# Neural-network predictions for materials that may not exist (not simulated directly)

compound & symmetry & theory & strongest infrared line's intensity [km/mol] \\
\hline
BaCaZn(PO4)2 & P-1 & ML-r2SCAN+U and HSE06 & 1122 \\
monoclinic Ba$_{2}$SiTe$_{2}$Se$_{2}$ & P2$_{1}$/m & ML-r2SCAN+rVV10 and r2SCAN & 314 \\
rhombohedral ZnZrO$_{3}$ & R$\bar{3}$c & ML-r²SCAN & 2032 \\
SnGe7P16S48 & P-1 & ML-r2SCAN+rVV10 and r2SCAN & 1690 \\
Mn3OI5 & C2/m & ML-r2SCAN+U and HSE06 & 889 \\
cubic Na$_{2}$O & Fm$\bar{3}$m & ML-r2SCAN+rVV10 and r2SCAN & 751 \\
orthorhombic KAg$_{2}$GaO$_{3}$ & Pnma & ML-r²SCAN & 560 \\
orthorhombic SrCr$_{2}$S$_{4}$ & Pmmn & ML-r2SCAN and HSE06 & 594 \\
monoclinic BaCaAs$_{2}$O$_{7}$ & P2$_{1}$/c & ML-r2SCAN and HSE06 & 640 \\
orthorhombic BeSiN$_{2}$ & Pna2$_{1}$ & ML-r²SCAN & 837 \\
ZnTi(BO3)2 & P21/c & ML-r²SCAN & 3195 \\
trigonal RbCoMgH$_{6}$ & P$\bar{3}$1c & ML-r2SCAN and HSE06 & 2892 \\
rhombohedral RbAl$_{3}$(SO$_{4}$)$_{2}$(OH)$_{6}$ & R$\bar{3}$m & ML-r²SCAN & 3843 \\
monoclinic SrZn(WO$_{3}$)$_{2}$ & C2/c & ML-r²SCAN & 1529 \\
GeWO5 & P212121 & ML-r2SCAN+rVV10 and HSE06 & 1768 \\
Sr2In7SnSe13 & Cm & ML-r2SCAN+rVV10 and r2SCAN & 485 \\